Surrogate-model predictions

[ML-predicted HSE06] wurtzite AlN (P63mc), 1NN complex of an empty Al lattice site with As at a site normally held by N (remark: shallow levels aren't counted): transition level above valence band (-1/-2) = 3.56 eV
[ML-r2SCAN] ZrSiO4 (I41/amd), C interstitial, q = -2, zircon-type: migration barrier = 1.22 eV
[ML-predicted HSE06] 3C-SiC, -1 state of Ru_Si with a neighbouring V_Si: migration barrier = 4.05 eV
[surrogate r2SCAN] garnet Y3Al5O12, +1 state of the interstitial In atom: migration barrier = 0.71 eV
[ML-HSE06] alpha-Al2O3, Te on the O sublattice with a single O vacancy as its nearest neighbour (remark: shallow levels aren't counted): ε(+3/+2) above the valence band maximum = 1.16 eV
[ML-estimated HSE06] diamond, Ca_C-Si_C complex (remark: shallow levels aren't counted): transition level below conduction band (+1/0) = 4.68 eV
[surrogate HSE06] InGaZnO4 (P2/m), Ge on Ga's site next to Sr on In's site, an ordered alloy: binding energy (positive if they attract) (Ge_Ga(+1) + Sr_In(0) → Ge_Ga–Sr_In(+1)) = 0.09 eV
[surrogate HSE06] cuprite Cu2O, La in place of one Cu atom paired with a Li_i interstitial: binding energy (positive if they attract) (between neutral defects) = 0.01 eV
[estimated HSE06] bulk 2H-WS2, vacant S site paired with an extra, interstitial Li atom: binding energy for all-neutral constituents = 1.32 eV
[surrogate HSE06] monoclinic ZrO2 (P21/c), Cu interstitial beside W at a Zr site: binding energy for W_Zr(+2) + Cu_i(+2) → W_Zr–Cu_i(+4) = -0.53 eV
[surrogate HSE06] β-Ga2O3, P_O substitutional defect immediately neighbouring Mg on the Ga sublattice: pair binding energy at total charge +2 = 1.48 eV
[estimated r2SCAN] GaP, vacancy-assisted C on P sites (with V_P) carrying total charge 0, zinc-blende: activation energy for migration = 2.67 eV
[ML-estimated HSE06] bulk 2H-WSe2, Ga_W-Na_W pair (remark: shallow levels aren't counted): transition level for -1/-2 relative to the VBM = 0.7 eV
[estimated HSE06] HfZrO4 (Pc), Zr on O's site next to a vacancy of O, an ordered alloy: pair binding energy at total charge +4 = 0.79 eV
[estimated HSE06] c-BN, rhenium in place of one boron atom next to a missing boron atom: binding energy evaluated at the conduction band's bottom = 0.98 eV
[ML-HSE06] CaF2 (Fm-3m), missing Ca atom beside Se in place of one F atom: charge-conserving binding energy for Se_F(-1) + v_Ca(-2) → Se_F–v_Ca(-3) = -0.13 eV
[estimated HSE06] Si-I, nearest-neighbour configuration of an extra Cl atom between lattice sites and Pd substituting for Si: pair binding energy (Pd_Si(0) + Cl_i(+1) → Pd_Si–Cl_i(+1)) = 0.98 eV
[ML-estimated HSE06] 2H-MoS2 (P63/mmc), Ge on the Mo sublattice immediately neighbouring Ga substituting for S (remark: shallow levels aren't counted): 0/-1 charge-state transition energy above the VBM = 0.31 eV
[estimated HSE06] α-quartz SiO2, H interstitial immediately neighbouring the Ga_Si substitutional defect: binding energy of the pair in charge state 0 = 1.81 eV
[surrogate r2SCAN] ZnO (P63mc), P_O with a neighbouring V_O carrying total charge +1, wurtzite: activation energy for migration = 1.73 eV
[surrogate r2SCAN] rhombohedral YOF, diffusing Sb interstitials carrying total charge +5: energy barrier for diffusion (excluding formation) = 3.04 eV
[estimated r2SCAN] quartz-type GeO2, interstitial Fe atom with charge +1: long-range migration barrier = 0.22 eV
[ML-r2SCAN] ZrN (Fm-3m), Cr_Zr-V_Zr pair, rock-salt: rate-limiting migration barrier = 3.79 eV
[ML-estimated HSE06] wurtzite GaN, 1NN complex of a single Fe interstitial with the Zn_Ga substitutional defect: binding energy when E_F lies at mid-gap = 0.87 eV